Surrogate-model predictions.

[ML-r2SCAN] Li16Cd2Si7Ni7O31 (C2/m, #12) (remark: without LO-TO splitting): highest zone-center phonon = 950 cm-1
[ML-r2SCAN] Li3Mg(CO3)(PO4) (P21/m) (remark: without LO-TO splitting): highest zone-center phonon = 1596 cm-1
[ML-r²SCAN+U] Li3Mg5Ni5F28 (C2/c, #15) (remark: without LO-TO splitting): highest zone-center phonon = 671 cm-1
[ML-HSEsol] SnS (P63mc) (remark: without LO-TO splitting): highest zone-center phonon = 283 cm-1
[ML-HSEsol] RbNb2PS10 (P2_1/c, #14) (remark: without LO-TO splitting): highest zone-center phonon = 619 cm-1
[ML-r²SCAN+U] LaFeSi2O7 (P21/c) (remark: without LO-TO splitting): highest zone-center phonon = 1069 cm-1
[ML-r2SCAN] Th2Te3O11 (P21/c) (remark: without LO-TO splitting): highest zone-center phonon = 815 cm-1
[ML-r2SCAN] Mg15Si (P6_3mc, #186) (remark: without LO-TO splitting): highest zone-center phonon = 317 cm-1
[ML-r2SCAN] SrSi2O5 (Pbam, #55) (remark: without LO-TO splitting): highest zone-center phonon = 964 cm-1
[ML-r2SCAN] Sm2Zr2O7 (Fd-3m, #227) (remark: without LO-TO splitting): highest zone-center phonon = 768 cm-1
[ML-r2SCAN] Rb2PaTaO6 (Fm-3m, #225) (remark: without LO-TO splitting): highest zone-center phonon = 799 cm-1
[ML-r²SCAN+U] Ba2VCrSn2AsO12 (C2/c, #15) (remark: without LO-TO splitting): highest zone-center phonon = 843 cm-1